Calculated results with some random noise added

beta-Si3N4 [P63/m], Ge on Si's site next to O on N's site / approximate HSE06 (remark: the host may rearrange around O_N(-1)) / binding energy (positive if they attract) (Ge_Si(0) + O_N(-1) → Ge_Si–O_N(-1)): 1.94 eV
hexagonal La2O3 [P-3m1], N replacing an O atom next to a vacancy on the La site / approximate HSE06 (remark: N_O(+4) may not be converged) / binding energy (positive if they attract) (N_O(+4) + v_La(-3) → N_O–v_La(+1)): 3.13 eV
zinc-blende AlAs, nearest-neighbour configuration of a single Al vacancy and one Be atom in place of a host Al atom / approximate HSE06 (remark: Be_Al–v_Al can rearrange into a lower defect; v_Al can rearrange into a lower defect) / energy released by the reaction Be_Al(-1) + v_Al(-1) → Be_Al–v_Al(-2): -0.42 eV
Hf0.5Zr0.5O2 in hafnia's polar orthorhombic form, with Hf and Zr in alternate (001) planes, Sr atom occupying a Hf site beside C replacing an O atom / approximate HSE06 / -1/-2 level relative to the VBM: 3.62 eV